# Surrogate-model predictions (not simulated directly)

Formula; Functional; Electron barrier [eV]
La(111) on MgSiN2(100) (β-NaFeO2 structure); ML-r2SCAN+rVV10 with HSE06 band edges; 2.65
TiN(001)/MgCO3(10−14); ML-r2SCAN+rVV10 with HSE06 band edges; 1.39